Properties predicted by machine learning for materials that may not exist (not calculations):

* amorphous Sn87Si13 oxide: ML-r2SCAN meta-GGA (remark: a learned potential made the glass) static dielectric constant 13
* AgPTe (space group Pnma, #62): ML-r²SCAN+rVV10 predicted band gap 0.0 eV
* film of InTaO$_4$(110) [P2/c] on Mg$_3$Sb$_2$(0001) [P$\bar{3}$m1]: ML-r²SCAN+rVV10 (remark: this method failed a lab check) work of separation 1.5 J/m²
* cadmium silicon arsenide (CdSiAs$_2$) (space group I$\bar{4}$2d, #122), Si/Cd site exchange, charge: 0: ML-r2SCAN meta-GGA energy required to interchange two atoms on nearby lattice sites 1.8 eV
* C$_{10}$H$_{18}$N$_4$O$_6$ (space group P$\bar{1}$, #2): ML-HSE06 hybrid DFT high-frequency dielectric constant 2.6
* HgTl2Se2 (space group P-6m2): ML-r2SCAN meta-GGA shear modulus of elasticity 6 GPa
* cesium cadmium triiodide (CsCdI$_3$) (space group P6$_3$/mmc, #194): ML-GW (G0W0@r²SCAN) predicted band gap 4.2 eV
* film of ZnS(110) [F$\bar{4}$3m] on SrTiN$_2$(001) [P4/nmm], fit 2: ML-r²SCAN+rVV10 (remark: this method failed a lab check) work of separation 0.6 J/m²
* a-Al$_2$O$_3$ with a ZrTl overlayer: ML-r2SCAN meta-GGA (remark: a learned potential made the glass; this method failed a lab check) Φ$_m$,eff 3.9 eV
* non-crystalline 83HfO$_2$·8.8Nb$_2$O$_5$·8.2P$_2$O$_5$: ML-r²SCAN+rVV10 (remark: a learned potential made the glass) formation energy -3.4 eV/atom
* Ta$_2$N(10$\bar{1}$0) [P$\bar{3}$1m] on a KSnAs(10$\bar{1}$0) [P6$_3$mc] substrate: ML-r²SCAN+rVV10 with HSE06 band edges (remark: this method failed a lab check) n-type Schottky barrier height 0.7 eV
* ZrMn2Nb2Pd (space group I4/mmm): ML-r2SCAN meta-GGA shear modulus of elasticity 54 GPa